Crystal; Space group; Case; Method; Ionization energy [eV]
(100) manganous oxide surface; #220; -; ML-r2SCAN+U+rVV10; 4.26
Ac2TaSi2AgS9; P21/m; (100) surface; ML-DFT (r2SCAN); 5.02
(010) Li2ZnSnTe4 surface; #7; -; ML-r2SCAN+rVV10; 5.58
(110) Sr2CaMg3F12 surface; #136; -; ML-r2SCAN+U; 8.32
(110) bismuth orthoarsenate surface; #11; -; ML-r2SCAN+rVV10; 7.40
(221) ordered CdSnAs1.5P0.5 surface; #5; -; ML-DFT (r2SCAN); 5.15
(310) Cu2CdAl3PS5 surface; #81; -; ML-DFT (r2SCAN); 5.25
(0001) TlBiO3 surface; #182; -; ML-r2SCAN+rVV10; 5.28
BaSnO2; Cmcm; (110) surface; ML-DFT (r2SCAN); 3.13
(001) Ba2FeTeO6 surface; #12; -; ML-r2SCAN+U; 2.96
SrCs2SnS4; I222; (010) surface; ML-DFT (r2SCAN); 5.08
(111) Ba2NF surface; #227; -; ML-DFT (r2SCAN); 1.98